{"compound": "tetragonal PdPF6", "space_group": "No. 139", "method": "ML-DFT-HSE06", "estimated minimum vertical gap between the valence and conduction bands [eV]": 2.9}
{"compound": "trigonal GaTeBr", "space_group": "No. 156", "method": "ML-r2SCAN+rVV10", "estimated minimum vertical gap between the valence and conduction bands [eV]": 2.2}
{"compound": "triclinic InWO6", "space_group": "No. 2", "method": "ML-r2SCAN+rVV10", "estimated minimum vertical gap between the valence and conduction bands [eV]": 1.8}
{"compound": "Gd3UO4I4", "space_group": "Amm2", "method": "ML-r2SCAN+rVV10", "estimated minimum vertical gap between the valence and conduction bands [eV]": 0.7}
{"compound": "tetragonal Na2CeCl6", "space_group": "No. 136", "method": "ML-r2SCAN+rVV10", "estimated minimum vertical gap between the valence and conduction bands [eV]": 1.8}
{"compound": "triclinic C2H6TaONSCl2", "space_group": "No. 2", "method": "ML-DFT-HSE06", "estimated minimum vertical gap between the valence and conduction bands [eV]": 3.8}
{"compound": "LiNa3TiSe4", "space_group": "P-43m", "method": "ML-HSEsol", "estimated minimum vertical gap between the valence and conduction bands [eV]": 3.5}
{"compound": "trigonal SnAs4Te7", "space_group": "No. 164", "method": "ML-DFT-HSE06", "estimated minimum vertical gap between the valence and conduction bands [eV]": 0.4}
{"compound": "monoclinic La2Ti3O9", "space_group": "No. 4", "method": "ML-DFT-HSE06", "estimated minimum vertical gap between the valence and conduction bands [eV]": 4.4}
{"compound": "trigonal YAgTeS", "space_group": "No. 156", "method": "ML-GW (G0W0@r2SCAN)", "estimated minimum vertical gap between the valence and conduction bands [eV]": 2.9}
{"compound": "monoclinic TaPNCl7", "space_group": "No. 14", "method": "ML-r2SCAN+rVV10", "estimated minimum vertical gap between the valence and conduction bands [eV]": 3.5}
{"compound": "PrFeWO6", "space_group": "Pc", "method": "ML-r2SCAN+U", "remark": "4f levels left out", "estimated minimum vertical gap between the valence and conduction bands [eV]": 2.5}
{"compound": "monoclinic Rb3Sr2SbO6", "space_group": "No. 12", "method": "ML-r2SCANh", "estimated minimum vertical gap between the valence and conduction bands [eV]": 3.8}
{"compound": "orthorhombic NaYCo2F8", "space_group": "No. 65", "method": "ML-r2SCAN+U", "estimated minimum vertical gap between the valence and conduction bands [eV]": 4.0}
{"compound": "cubic BaNiMgWO6", "space_group": "No. 216", "method": "ML-DFT-r2SCAN", "estimated minimum vertical gap between the valence and conduction bands [eV]": 2.8}
{"compound": "triclinic AgPd(BrO3)3", "space_group": "No. 2", "method": "ML-DFT-r2SCAN", "estimated minimum vertical gap between the valence and conduction bands [eV]": 1.4}
{"compound": "monoclinic Se9H9ClO3", "space_group": "No. 4", "method": "ML-DFT-HSE06", "estimated minimum vertical gap between the valence and conduction bands [eV]": 2.8}
{"compound": "monoclinic Ag3Fe2O5", "space_group": "No. 12", "method": "ML-r2SCAN+U", "estimated minimum vertical gap between the valence and conduction bands [eV]": 0.7}
{"compound": "monoclinic Ge4H9AgSeO3", "space_group": "No. 14", "method": "ML-r2SCAN+rVV10", "estimated minimum vertical gap between the valence and conduction bands [eV]": 3.3}
{"compound": "Ca4GeTe5", "space_group": "R-3m", "method": "ML-HSE06+D3", "estimated minimum vertical gap between the valence and conduction bands [eV]": 2.3}
{"compound": "triclinic ReC6N4H8Cl4", "space_group": "No. 2", "method": "ML-DFT-HSE06", "estimated minimum vertical gap between the valence and conduction bands [eV]": 3.0}
{"compound": "orthorhombic RbAgCO3", "space_group": "No. 73", "method": "ML-GW (G0W0@r2SCAN)", "estimated minimum vertical gap between the valence and conduction bands [eV]": 5.1}
{"compound": "Sn2Ga2O5", "space_group": "Pmma", "method": "ML-r2SCAN+U", "estimated minimum vertical gap between the valence and conduction bands [eV]": 1.8}
{"compound": "MgPdGeO5", "space_group": "C2/c", "method": "ML-DFT-HSE06", "estimated minimum vertical gap between the valence and conduction bands [eV]": 2.1}
{"compound": "orthorhombic strontium orthosilicate (Sr2SiO4)", "space_group": "No. 19", "method": "ML-DFT-HSE06", "estimated minimum vertical gap between the valence and conduction bands [eV]": 6.3}
{"compound": "tetragonal Ba3Pu2O5S2", "space_group": "No. 139", "method": "ML-DFT-HSE06", "estimated minimum vertical gap between the valence and conduction bands [eV]": 2.5}
{"compound": "SrY2VF8", "space_group": "P2/m", "method": "ML-r2SCAN+U", "estimated minimum vertical gap between the valence and conduction bands [eV]": 1.9}
{"compound": "triclinic C6H9Bi7O3", "space_group": "No. 2", "method": "ML-r2SCAN+rVV10", "estimated minimum vertical gap between the valence and conduction bands [eV]": 1.3}
{"compound": "monoclinic Y2HgS4", "space_group": "No. 12", "method": "ML-r2SCAN+rVV10", "estimated minimum vertical gap between the valence and conduction bands [eV]": 2.3}
{"compound": "triclinic Zn2GaSe2O3", "space_group": "No. 2", "method": "ML-DFT-r2SCAN", "estimated minimum vertical gap between the valence and conduction bands [eV]": 0.8}
{"compound": "rhombohedral Ca2La2CoTe2O12", "space_group": "No. 148", "method": "ML-GW (G0W0@r2SCAN)", "estimated minimum vertical gap between the valence and conduction bands [eV]": 3.9}
{"compound": "Ba2CuMoO6", "space_group": "P21/c", "method": "ML-DFT-HSE06", "estimated minimum vertical gap between the valence and conduction bands [eV]": 3.2}